GaO2H(100) covered by tetragonal YSi2(101) by ML-r2SCAN+rVV10 with HSE06 band edges (remark: this method failed a lab check) -> n-type Schottky barrier height 0.5 eV
HfS3(001) covered by Sb(0001) by ML-r2SCAN+rVV10 with HSE06 band edges (remark: this method failed a lab check) -> n-type Schottky barrier height 0.1 eV
Pm-3m MgAg(100) on P4/nmm LaSF(001) by ML-r2SCAN+rVV10 with HSE06 band edges (remark: this method failed a lab check) -> n-type Schottky barrier height -0.3 eV
P4/nmm ZrSiSe(001) on R-3c AlF3(11-20) by ML-r2SCAN+rVV10 with HSE06 band edges (remark: this method failed a lab check) -> n-type Schottky barrier height 1.8 eV
Fm-3m TiC(100) on Pbcn MgTe2O5(110), fit 2 by ML-r2SCAN+rVV10 with HSE06 band edges (remark: this method failed a lab check) -> n-type Schottky barrier height 2.1 eV
Fm-3m Ag(111) on P2/c NiWO4(120) by ML-r2SCAN+rVV10 with HSE06 band edges (remark: this method failed a lab check) -> n-type Schottky barrier height 0.9 eV
CoO(100) covered by LaS(100) by ML-r2SCAN+rVV10 with HSE06 band edges (remark: this method failed a lab check) -> n-type Schottky barrier height 1.6 eV
CaMg2N2(0001) covered by YZn(111) by ML-r2SCAN+rVV10 with HSE06 band edges (remark: this method failed a lab check) -> n-type Schottky barrier height 1.6 eV
I41/amd Mo2N(001) on Pna21 BiInO3(110) by ML-r2SCAN+rVV10 with HSE06 band edges (remark: this method failed a lab check) -> n-type Schottky barrier height 1.6 eV
CdBr2(0001) [4H polytype] covered by Nb3Si2(110) by ML-r2SCAN+rVV10 with HSE06 band edges (remark: this method failed a lab check) -> n-type Schottky barrier height 0.2 eV
Im-3m V(100) on P2/c InNbO4(010) by ML-r2SCAN+rVV10 with HSE06 band edges (remark: this method failed a lab check) -> n-type Schottky barrier height 0.7 eV
RuP2(101) covered by TiB2(0001) by ML-r2SCAN+rVV10 with HSE06 band edges (remark: this method failed a lab check) -> n-type Schottky barrier height 0.4 eV
Pm-3m LuMg(100) on Fd-3m ZnGa2O4(100) by ML-r2SCAN+rVV10 with HSE06 band edges (remark: this method failed a lab check) -> n-type Schottky barrier height 0.2 eV
Fm-3m Cu(111) on P-1 Mg2V2O7(001) by ML-r2SCAN+rVV10 with HSE06 band edges (remark: this method failed a lab check) -> n-type Schottky barrier height 0.5 eV
t-ZrO2(101) covered by RuB2(100) by ML-r2SCAN+rVV10 with HSE06 band edges (remark: this method failed a lab check) -> n-type Schottky barrier height 1.7 eV
MgB9N(0001) covered by HfB2(11-20) by ML-r2SCAN+rVV10 with HSE06 band edges (remark: this method failed a lab check) -> n-type Schottky barrier height 1.0 eV
Zn3Mo2O9(001) covered by Pd2Si(0001) by ML-r2SCAN+rVV10 with HSE06 band edges (remark: this method failed a lab check) -> n-type Schottky barrier height 1.5 eV
CdP2(100) covered by HfSi2(010) by ML-r2SCAN+rVV10 with HSE06 band edges (remark: this method failed a lab check) -> n-type Schottky barrier height 0.9 eV
rhombohedral Ga2O3(0001) covered by Ca(110) by ML-r2SCAN+rVV10 with HSE06 band edges (remark: this method failed a lab check) -> n-type Schottky barrier height 0.1 eV
SnO(001) covered by ZrTe(10-11) by ML-r2SCAN+rVV10 with HSE06 band edges (remark: this method failed a lab check) -> n-type Schottky barrier height -0.2 eV
cubic CdS(110) covered by FePt(100) by ML-r2SCAN+rVV10 with HSE06 band edges (remark: this method failed a lab check) -> n-type Schottky barrier height 0.1 eV
Ca2SnO4(010) covered by Ti3Al(0001), lattice match 4 by ML-r2SCAN+rVV10 with HSE06 band edges (remark: this method failed a lab check) -> n-type Schottky barrier height 0.5 eV
Mg4Ta2O9(0001) covered by Pt2Si(100) by ML-r2SCAN+rVV10 with HSE06 band edges (remark: this method failed a lab check) -> n-type Schottky barrier height 3.8 eV
Ca4As2O(101) covered by Nb2Se3(10-1) by ML-r2SCAN+rVV10 with HSE06 band edges (remark: this method failed a lab check) -> n-type Schottky barrier height 1.5 eV